Estimates for ideal, clean interfaces

1. I4/m Hf5Te4(100) on R-3m SrSn2As2(0001): surrogate r2SCAN+rVV10 work of separation W_sep 0.41 J/m²
2. cubic Pd(111)/tetragonal Nb₂₁S₈(110): surrogate r2SCAN+rVV10 work of separation W_sep 4.65 J/m²
3. cubic Rb₂TeCl₆(111)/trigonal BiPO₄(101̄0): surrogate r2SCAN+rVV10 work of separation W_sep 0.3 J/m²
4. monoclinic HfTe₃(001)/hexagonal HfB₂(112̄0): surrogate r2SCAN+rVV10 work of separation W_sep 1.19 J/m²
5. Pm-3m FeCo(110) on Pbcn W2C(010): surrogate r2SCAN+rVV10 work of separation W_sep 4.61 J/m²
6. 4H SiC(112̄0)/orthorhombic SnWO₄(010): surrogate r2SCAN+rVV10 work of separation W_sep 1.23 J/m²
7. Fm-3m LaMg3(100) on R3m MoS2(0001): surrogate r2SCAN+rVV10 (remark: this method failed a lab check: work of separation) work of separation W_sep 1.14 J/m²
8. cubic K₃AuO(110)/cubic Xe(110): surrogate r2SCAN+rVV10 work of separation W_sep 0.15 J/m²